Surrogate-model predictions

Task: estimate the surrogate HSE06 result for Ge on Ga's site next to interstitial Cr in wurtzite GaN.
Answer: fixed-charge binding energy (q = +1) 0.2 eV

Task: estimate the ML-predicted r2SCAN result for Mn(i) with charge +2 in Cu2O (cuprite).
Answer: migration barrier 0.25 eV

Q: What does ML-HSE06 give for Li on Si's site next to Ti on Si's site in β-Si3N4 (remark: shallow levels aren't counted)?
A: The transition level above valence band (+1/0) is 0.27 eV.

Q: What does ML-predicted r2SCAN give for migration of interstitial Zr in GaAs (space group F-43m) (zinc-blende, charge +4)?
A: The kinetic barrier to long-range diffusion is 2.13 eV.

Q: What does ML-estimated HSE06 give for Ga at a site normally held by Ge in the first coordination shell of a single Lu atom replacing Ge in germanium?
A: The neutral-state association energy is 0.77 eV.

Q: What does ML-predicted HSE06 give for the nearest-neighbour configuration of Fe at a site normally held by Al and Fe on the Al sublattice in α-Al2O3 (remark: shallow levels aren't counted)?
A: The position of the -1/-2 level above the VBM is 4.77 eV.

Q: What does surrogate HSE06 give for the N_O–V_O complex carrying total charge -1 in tetragonal ZrO2?
A: The migration barrier is 2.54 eV.

Q: What does ML-estimated HSE06 give for a single Ba atom replacing Al immediately neighbouring Ni at a site normally held by Al in wurtzite AlN (space group P63mc)?
A: The binding energy of the complex formed via Ba_Al(0) + Ni_Al(0) → Ba_Al–Ni_Al(0) is 0.86 eV.

Q: What does ML-predicted HSE06 give for the Li_i-Zr_i complex in HfZrO4 (space group Pc) (an ordered alloy) (remark: shallow levels aren't counted)?
A: The thermodynamic +3/+1 level above the valence band is 4.21 eV.

Q: What does surrogate HSE06 give for Sc on C's site next to interstitial Be in C (space group Fd-3m)?
A: The pair binding energy for a Fermi level at the conduction band's bottom is 0.85 eV.

Q: What does ML-estimated HSE06 give for the Mg_Si-Sc_Si pair in α-quartz SiO2 (space group P3221) (remark: shallow levels aren't counted)?
A: The +1/0 charge-state transition energy above the VBM is 0.46 eV.

Task: estimate the ML-predicted HSE06 result for interstitial Be next to interstitial K in bulk hexagonal BN.
Answer: binding energy (positive if they attract) (Be_i(+2) + K_i(+1) → Be_i–K_i(+3)) -1.45 eV